Compound & Functional & Remark & Result \\
\hline
Ga0.6875Al0.3125As/Al0.1875In0.8125As, (110) orientation, at the in-plane lattice constant of InP & ML-HSE06 + SOC & this method failed a lab check & conduction band step from Al0.3125Ga0.6875As to In0.8125Al0.1875As -0.16 eV \\
In0.5Al0.0625Ga0.4375As/In0.125Ga0.875As on In0.4375Al0.5625As(001) & ML-HSE06 + SOC & this method failed a lab check & conduction band step from In0.5Al0.0625Ga0.4375As to In0.125Ga0.875As 0.06 eV \\
In0.25Al0.625Ga0.125Sb/In0.875Al0.125As0.5625Sb0.4375, (001) orientation, at the in-plane lattice constant of InAs0.25P0.75 & ML-HSE06 + SOC & this method failed a lab check & conduction band step from In0.25Al0.625Ga0.125Sb to In0.875Al0.125As0.5625Sb0.4375 -0.72 eV \\
GaAs/Hg0.0625Mg0.9375S0.5625Te0.4375, (001) orientation, at the in-plane lattice constant of In0.25Al0.75As & ML-HSE06 + SOC & this method failed a lab check & conduction band step from GaAs to Hg0.0625Mg0.9375S0.5625Te0.4375 0.61 eV \\
GaSb0.75As0.25/AlP0.3125As0.6875, (001) orientation, at the in-plane lattice constant of In0.0625Al0.9375As & ML-HSE06 + SOC & this method failed a lab check & conduction band step from GaAs0.25Sb0.75 to AlAs0.6875P0.3125 -0.29 eV \\
Hg0.125Zn0.875Te/AlAs0.5Sb0.5 on GaSb(001) & ML-HSE06 + SOC & this method failed a lab check & conduction band step from Hg0.125Zn0.875Te to AlAs0.5Sb0.5 -0.18 eV \\
InSb0.125As0.875/AlSb0.9375As0.0625, (110) orientation, at the in-plane lattice constant of InP & ML-HSE06 + SOC & this method failed a lab check & conduction band step from InAs0.875Sb0.125 to AlAs0.0625Sb0.9375 0.83 eV \\
Ge0.28125Si0.71875/Ge0.40625Si0.59375, (001) orientation, at the in-plane lattice constant of Ge & ML-HSE06 + SOC & this method failed a lab check & conduction band step from Si0.71875Ge0.28125 to Si0.59375Ge0.40625 0.12 eV \\
Ga0.8125Al0.1875N/In0.25Al0.625Ga0.125N, (0001) orientation, at the in-plane lattice constant of In0.0625Ga0.9375N & ML-HSE06 + SOC & this method failed a lab check & conduction band step from Al0.1875Ga0.8125N to In0.25Al0.625Ga0.125N -0.19 eV \\
Mg0.8125Zn0.1875Se/Al0.625In0.375As, (001) orientation, at the in-plane lattice constant of GaAs & ML-HSE06 + SOC & this method failed a lab check & conduction band step from Zn0.1875Mg0.8125Se to In0.375Al0.625As 0.00 eV \\
Zn0.125Mg0.875S0.8125Te0.1875/AlP, (001) orientation, at the in-plane lattice constant of CdS0.6875Se0.3125 & ML-HSE06 + SOC & this method failed a lab check & conduction band step from Zn0.125Mg0.875S0.8125Te0.1875 to AlP -0.67 eV \\
In0.1875Al0.8125As0.6875P0.3125/Ga0.4375Al0.5625As, (001) orientation, at the in-plane lattice constant of GaAs & ML-HSE06 + SOC & this method failed a lab check & conduction band step from In0.1875Al0.8125As0.6875P0.3125 to Al0.5625Ga0.4375As 0.24 eV \\